Estimated by a model fitted to DFT

| Formula | System | Method | Remark | Location of ε(-3/-4) above the valence band edge [eV] |
|---|---|---|---|---|
| hafnon (HfSiO4) | vacancy of O next to a vacancy of O | ML-HSE06 | shallow levels aren't counted | 6.93 |